Estimates from a network trained on simulations for known or invented materials:

ML-HSE06 hybrid DFT run on LiBe2InGe4Se8I8 [Cc] finished: estimated band gap = 2.45 eV
ML-HSE06 hybrid DFT run on Gd2Ta4Ga7C9 [P-4m2] finished: estimated band gap = 0.00 eV
ML-HSE06+D3 run on PdCrS2F [C2/m] finished: estimated band gap = 0.04 eV
ML-HSE06 hybrid DFT run on Cs3RaCa5In2As7 [C2/c] finished: estimated band gap = 1.78 eV
ML-HSEsol run on ScSiO3 [R3m] finished: estimated band gap = 4.68 eV
ML-HSE06 hybrid DFT run on GaSn2I5 [Cmcm] finished: estimated band gap = 1.73 eV
ML-HSE06 hybrid DFT run on Fe4GeTe5 [Imm2] finished: estimated band gap = 0.97 eV
ML-HSE06+D3 run on Ba3TeS2 [P-3m1] finished: estimated band gap = 2.28 eV
ML-HSE06 hybrid DFT run on Cs3MgBr5 [I4/mcm] finished: estimated band gap = 5.13 eV
ML-DD-r2SCANH run on UO2(C2O4)·3H2O [P2_1/c] finished: estimated band gap = 6.52 eV
ML-HSE06 hybrid DFT run on TaGd2CuS4 [Cmcm] finished: estimated band gap = 0.05 eV
ML-HSE06 hybrid DFT run on MnZrF6 [C2/m] finished: estimated band gap = 5.78 eV
ML-HSE06 hybrid DFT run on C17H13NO4 [P2_1] finished: estimated band gap = 3.49 eV
ML-HSE06 hybrid DFT run on Ba7Tl3Ir3RuO21 [I-4] finished: estimated band gap = 0.93 eV
ML-HSE06 hybrid DFT run on C6H14Ir3Br2O6 [Cc] finished: estimated band gap = 1.54 eV
ML-HSE06 hybrid DFT run on Sr2CaSi2O6 [R-3m] finished: estimated band gap = 4.65 eV